Machine-learning estimates, not calculations

| Compound | Theory | Remark | Work of separation W_sep [J/m2] |
|---|---|---|---|
| film of monoclinic MoO₂(100) on MgPSe₃(0001) | estimated r²SCAN+rVV10 | this method failed a lab check: work of separation | 0.4 |
| Pm-3m TmAu(110) on I222 Ag2BaSnSe4(001) | estimated r²SCAN+rVV10 | this method failed a lab check: work of separation | 1.7 |
| film of hexagonal BN(0001) on RbLaO₂(10-14) | estimated r²SCAN+rVV10 | - | 0.4 |
| Im-3m Na(110) on Fm-3m PbS(100) | estimated r²SCAN+rVV10 | this method failed a lab check: work of separation | 0.6 |
| Im-3m Nb(110) on P-4m2 Ga2AsP(100) [zincblende (110)] | estimated r²SCAN+rVV10 | this method failed a lab check: work of separation | 2.7 |
| film of CoGa₃(111) on GaSb(111)A | estimated r²SCAN+rVV10 | this method failed a lab check: work of separation | 1.5 |
| film of LaRh(010) on Mg₂Sn(110) | estimated r²SCAN+rVV10 | this method failed a lab check: work of separation | 1.4 |
| R-3m Bi2Te3(0001) on Fm-3m GeTe(111) | estimated r²SCAN+rVV10 | - | 0.4 |